formula	space group	functional	result
rhombohedral NaCu3Te2	R-3m, rhombohedral	ML-r²SCAN+rVV10	hole mass 0.5 m_e
monoclinic Cs2Cd3Br8	C2/m, monoclinic	ML-r²SCAN+rVV10	hole mass 6 m_e
orthorhombic K2CuNbS4	Fddd, orthorhombic	ML-r²SCAN+rVV10	hole mass 2.4 m_e
RbCaH3	Immm	ML-r²SCAN+rVV10	hole mass 1.8 m_e
monoclinic MnV2Cl6	C2/m, monoclinic	ML-r²SCAN+U+rVV10	hole mass 12 m_e
hexagonal K6AsP	P-6m2, hexagonal	ML-r²SCAN+rVV10	hole mass 4 m_e
orthorhombic ScTlS2	P212121, orthorhombic	ML-r2SCAN meta-GGA	hole mass 0.6 m_e
orthorhombic Cs3Ta2Ge2B12O26	Pbam, orthorhombic	ML-r2SCAN meta-GGA	hole mass 14 m_e
tetragonal Ag2CuNbTe4	P-42m, tetragonal	ML-r²SCAN+rVV10	hole mass 0.5 m_e
monoclinic KCu3Zr2O6	C2/m, monoclinic	ML-r2SCAN meta-GGA	hole mass 5 m_e
tetragonal Li2La2O2TeSe	P4mm, tetragonal	ML-r2SCAN meta-GGA	hole mass 0.7 m_e
hexagonal La4VOSe6	P63mc, hexagonal	ML-r2SCAN meta-GGA	hole mass 4 m_e
triclinic Co3Sn3Ge2O16	P1, triclinic	ML-r²SCAN+U	hole mass 5 m_e
orthorhombic LiBaScSe3	Cmcm, orthorhombic	ML-r²SCAN+rVV10	hole mass 0.6 m_e
tetragonal Lu2Pu2O5Se2	I4/mmm, tetragonal	ML-r2SCAN meta-GGA	hole mass 1.1 m_e
Cs2Sc2As2O	I4/mmm	ML-r²SCAN+rVV10	hole mass 0.5 m_e
monoclinic Sr3ScP3	P21/c, monoclinic	ML-r²SCAN+rVV10	hole mass 3.2 m_e
tetragonal Rb4PoO5	I4, tetragonal	ML-r2SCAN meta-GGA	hole mass 17 m_e
monoclinic Ca6Bi3As	P21/c, monoclinic	ML-r²SCAN+rVV10	hole mass 0.9 m_e
trigonal Ho2O2S	P-3m1, trigonal	ML-r2SCAN meta-GGA	hole mass 1.1 m_e
monoclinic In4BiCl7	C2/m, monoclinic	ML-r²SCAN+U+rVV10	hole mass 1.3 m_e
trigonal Ba6PtTi5O18	P3m1, trigonal	ML-r2SCAN meta-GGA	hole mass 6 m_e
monoclinic Sr4PI5	C2/m, monoclinic	an ML model of a calculation of effective masses (r²SCAN on HSE06's structure, without spin-orbit coupling)	mean hole mass 1.5 mₑ
Ra5Ta4O15	P-3m1	an ML model of a calculation of effective masses (r²SCAN on HSE06's structure, without spin-orbit coupling)	mean hole mass 4 mₑ